1. melt-quenched amorphous Hf$_8$Te$_{92}$: ML-r2SCAN with HSE06's shift (remark: a learned potential made the glass; this method failed a lab check) estimated Tauc gap 0.6 eV
2. Fe1 O8 Ti4 (P6$_3$/mmc, No. 194): ML-r2SCAN+rVV10 ΔE$_f$ -3.0 eV atom⁻¹
3. melt-quenched amorphous Ge$_6$Si$_4$As$_{90}$: ML-HSE (remark: a learned potential made the glass) estimated energy gap excluding band tails 1.8 eV
4. LiTi2O3 (P-1): ML-r2SCAN+U ΔE$_f$ -2.8 eV atom⁻¹
5. amorphous CaO on 4H-SiC: ML-r2SCAN with hybrid band edges (remark: a learned potential made the glass; this method failed a lab check) electron barrier height -0.6 eV
6. BaSeO4 (P21/c): ML-r²SCAN estimated energy gap 4.8 eV
7. Pd2Ag4Au5 (C2/m), (112) surface: ML-r²SCAN WF 4.8 eV
8. B1 C1 Dy2(31$\bar{1}$) surface (C2/m, No. 12): ML-r²SCAN WF 3.0 eV
9. 1L HfS$_2$ supported on CuZn (110): ML-r2SCAN+rVV10 with HSE06 band edges (remark: this method failed a lab check) n-type barrier height 0.3 eV
10. K7 Mo3 O13(01$\bar{1}$) surface (P1, No. 1), from the bulk band edges: ML-r2SCAN+U ionisation energy 5.1 eV
11. amorphous Sn52Se28Zn11Si9 oxide: ML-r2SCAN with HSE06's shift (remark: a learned potential made the glass; this method failed a lab check) estimated Tauc gap 3.1 eV
12. Ga5 La3 O14 Pd1 (P321, No. 150): ML-r²SCAN effective mass of holes 6 m_e